1. amorphous Si76Al21B3 oxide: ML-DFT (r2SCAN) (remark: a learned potential made the glass) static relative permittivity εr 4.28
2. MgMoO4·H2O (P-1): ML-DFT (r2SCAN) high-frequency relative permittivity 2.82